Estimates for ideal, clean interfaces

At the estimated r²SCAN+rVV10 level, Ag(100) on Zr(10-10) shows a work of separation of 2.7 J/m².
At the estimated r²SCAN+rVV10 level, LaRu2(111) on ScNi2(111) shows a work of separation of 3.4 J/m².
According to estimated r²SCAN+rVV10, P63/mmc Cd(0001) on I41/a BaMoO4(112) (remark: this method failed a lab check: work of separation) has a work of separation of 0.4 J/m².
At the estimated r²SCAN+rVV10 level, W2C(010) on Ta2GaC(0001) shows a work of separation of 5.6 J/m².
According to estimated r²SCAN+rVV10, Na(100) on Li3TaO4(001) (remark: this method failed a lab check: work of separation) has a work of separation of 0.5 J/m².
At the estimated r²SCAN+rVV10 level, TiRu(100) on CaMg2Bi2(0001) (remark: this method failed a lab check: work of separation) shows a work of separation of 2.4 J/m².
At the estimated r²SCAN+rVV10 level, Gd2BiO2(103) on VH2(111) shows a work of separation of 1.1 J/m².
According to estimated r²SCAN+rVV10, GaS(0001) on CsBr(100) has a work of separation of 0.2 J/m².
According to estimated r²SCAN+rVV10, TiIr3(110) on Co2FeSi(110) has a work of separation of 5.3 J/m².
According to estimated r²SCAN+rVV10, ZrTe(10-10) on Na(100) has a work of separation of 0.7 J/m².
According to estimated r²SCAN+rVV10, AgLaOS(001) on cubic CdS(100) has a work of separation of 1.4 J/m².
According to estimated r²SCAN+rVV10, BaZnOS(010) on BaHCl(001) has a work of separation of 0.3 J/m².
According to estimated r²SCAN+rVV10, Ta5B6(010) on AlP(110) (remark: this method failed a lab check: work of separation) has a work of separation of 2.6 J/m².
At the estimated r²SCAN+rVV10 level, NbIr(110) on GaSb(100) (remark: this method failed a lab check: work of separation) shows a work of separation of 2.9 J/m².
At the estimated r²SCAN+rVV10 level, TiH2(101) on BaB2Se6(001) (remark: this method failed a lab check: work of separation) shows a work of separation of 0.4 J/m².
According to estimated r²SCAN+rVV10, NdTe(100) on hexagonal CdS(11-20) (remark: this method failed a lab check: work of separation) has a work of separation of 0.8 J/m².
According to estimated r²SCAN+rVV10, Ni(001) on WO3(001) (monoclinic tungsten trioxide structure) (remark: this method failed a lab check: a work of adhesion's change between two substrates) has a work of separation of 1.2 J/m².
According to estimated r²SCAN+rVV10, NaLuS2(10-14) on LiF(100) has a work of separation of 0.5 J/m².
At the estimated r²SCAN+rVV10 level, Ir(111)/MoB(112) (remark: this method has passed no lab check, and failed one on pairs that react) shows a work of separation of 5 J/m².
According to estimated r²SCAN+rVV10, F-43m NiMnSb(100) on P63mc CdSe(10-10) (remark: this method failed a lab check: work of separation) has a work of separation of 1.4 J/m².
At the estimated r²SCAN+rVV10 level, Sr4As2O(001) on Bi2MgO6(100) shows a work of separation of 3.1 J/m².
At the estimated r²SCAN+rVV10 level, MgAu(110) on cubic La2O3(110) (remark: this method failed a lab check: work of separation) shows a work of separation of 0.9 J/m².
At the estimated r²SCAN+rVV10 level, P63/mmc Pt2Si3(0001) on Pm-3m TiRu(111) shows a work of separation of 5.2 J/m².
At the estimated r²SCAN+rVV10 level, Ni3C(01-12) on YPt3(111) shows a work of separation of 3.7 J/m².
According to estimated r²SCAN+rVV10, PbClF(001) on MgGeAs2(100) has a work of separation of 0.5 J/m².
At the estimated r²SCAN+rVV10 level, RuAl(111) on Ta2N(11-2-1) shows a work of separation of 4.6 J/m².
According to estimated r²SCAN+rVV10, Pm-3m YbPd(110) on P63/mmc Sc2O2S(0001) (remark: this method failed a lab check: work of separation) has a work of separation of 1 J/m².
According to estimated r²SCAN+rVV10, CuSe2(101) on Co2Al9(001) has a work of separation of 2.3 J/m².
At the estimated r²SCAN+rVV10 level, CoAl(110)/MoSi2(001) (remark: this method has passed no lab check, and failed one on pairs that react) shows a work of separation of 3.8 J/m².
According to estimated r²SCAN+rVV10, Zr2InN(0001) on PtSe2(0001) has a work of separation of 2.5 J/m².
At the estimated r²SCAN+rVV10 level, Mo2GaC(10-10) on Mo3B2(100) shows a work of separation of 3.3 J/m².
According to estimated r²SCAN+rVV10, YGa2(10-11) on HfRu(110) has a work of separation of 3 J/m².